Output of a DFT surrogate for materials that may not exist

| Compound | Space group | Theory | Result |
|---|---|---|---|
| Ca2CdZn2O5 | I-4m2 | ML-r2SCAN+rVV10 | ρ 4.84 g/cm³ |
| In4Si3O12 | P1 | ML-DFT (r2SCAN) | largest thin-film piezoelectric coefficient e_31,f 0.78 C/m2 |